ML estimates for possibly hypothetical materials:

Task: estimate the ML-r2SCAN meta-GGA result for Ca$_2$HfNb$_2$O$_{11}$Zr (space group P4mm) (remark: without LO-TO splitting).
Answer: highest optical phonon frequency at Γ 853 cm^-1

Q: What does ML-r2SCAN meta-GGA give for AgGaO$_4$Zn (space group P4/mmm) (remark: without LO-TO splitting)?
A: The highest optical phonon frequency at Γ is 686 cm^-1.

Q: What does ML-r2SCAN meta-GGA give for AcCrMoO$_6$Se$_2$Zn$_3$ (space group C2/m) (remark: without LO-TO splitting)?
A: The highest optical phonon frequency at Γ is 675 cm^-1.

Q: What does ML-r2SCAN meta-GGA give for NaPdTaS4 (space group I4/mcm) (remark: without LO-TO splitting)?
A: The highest optical phonon frequency at Γ is 453 cm^-1.

Task: estimate the ML-r²SCANh result for Gd$_2$MgO$_{12}$SnSr$_3$ (space group P2$_1$) (remark: without LO-TO splitting).
Answer: highest optical phonon frequency at Γ 852 cm^-1

Q: What does ML-PBEsol+U give for CuF$_6$Ru (space group P$\bar{1}$) (remark: without LO-TO splitting)?
A: The highest optical phonon frequency at Γ is 612 cm^-1.

Task: estimate the ML-HSE06 hybrid DFT result for BaO$_4$Pb$_3$ (space group P$\bar{3}$m1) (remark: without LO-TO splitting).
Answer: highest optical phonon frequency at Γ 584 cm^-1

Task: estimate the ML-r2SCAN meta-GGA result for C8H14K2O12 (space group P21/c) (remark: without LO-TO splitting).
Answer: highest optical phonon frequency at Γ 3394 cm^-1

Task: estimate the ML-r2SCAN meta-GGA result for GaI$_{12}$Rb$_3$Sc$_2$ (space group P$\bar{1}$) (remark: without LO-TO splitting).
Answer: highest optical phonon frequency at Γ 247 cm^-1

Q: What does ML-r2SCAN meta-GGA give for ScCo4Sn (space group F-43m) (remark: without LO-TO splitting)?
A: The highest optical phonon frequency at Γ is 306 cm^-1.

Task: estimate the ML-r2SCAN meta-GGA result for CuF$_8$Sr$_2$ (space group P$\bar{1}$) (remark: without LO-TO splitting).
Answer: highest optical phonon frequency at Γ 636 cm^-1

Q: What does ML-r²SCAN+U give for Sr2CeFeO6 (space group P21/c) (remark: without LO-TO splitting)?
A: The highest optical phonon frequency at Γ is 677 cm^-1.